Estimates, from a fitted model

# ML-estimated optical dielectric constant; ML-estimated hardness [HV]; ML-estimated Debye temperature θ_D [K]
Ba₃CdTe₃S: 6.2 166 170
Ba₂Mg₂In₁₂O₂₂ [No. 166]: 3.93 827 380
Ca₃V₂CoO₉ [No. 71]: 4.07 634 480
Bi(YSe₂)₃: 10.1 233 230
Cd₂Si: 17.5 311 270
K₂SnMoO₆: 4.26 732 510
K₂Cd₃O₄: 3.73 273 280
ZrI₄ [No. 15]: 5.1 78 110
Cu0.5Ag0.5Br: 3.95 38.9 130
Ru0.96Rh0.04S1.9: 13.4 1835 540
BaBe₂As₂: 9.8 471 350
K₂NaAu₂I₈Br: 5.8 70 100
Lu₂Si₂S₇: 5.3 364 280
Be₃P₂: 8.2 913 750
Yb₂GdTa₃O₁₂: 4.21 955 420
LaMnAsS [No. 129]: 9.2 272 250